Estimates, from a fitted model

For each compound: ML-estimated refractive index; ML-estimated atomic volume [Å^3]; ML-estimated Debye θ [kelvins]; ML-estimated temperature of fusion [kelvins]
Ca3Cr0.02Fe1.98Si3O12: 1.87, 10.97, 725, 1836
Bi2IrO5: 2.55, 14.08, 268, 1410
Co2Cs2O12S3: 1.60, 15.31, 307, 1034
H4Li6Se3: 2.06, 13.72, 357, 824
Ca3GaP3: 2.96, 23.2, 381, 1589
Cr2GeO4 (Pnma): 2.32, 11.16, 513, 1734
BeCrO6S: 1.76, 11.63, 511, 1209
NaZnCl3: 1.60, 24.3, 205, 564
Nb0.3Ta0.7AlO4: 2.02, 11.14, 581, 1970
AlGa3N10Ni9: 2.96, 10.23, 477, 1501
BrLiN3: 1.75, 16.07, 253, 487
cubic Br6H8N2Te (Fm-3m): 2.01, 17.91, 167, 436
FeO6Si2Tl: 1.88, 13.43, 421, 1322
Ba2Nb2O7: 2.13, 14.53, 372, 1748
cubic AgF6K2Ti (Fm-3m): 1.55, 16.07, 261, 942
AlB2HO5: 1.63, 8.39, 801, 1112